Surrogate-model predictions

[ML-r²SCAN+rVV10] film of cubic Pt(110) on orthorhombic BaAg2(011): work of interfacial separation = 2.7 J m⁻²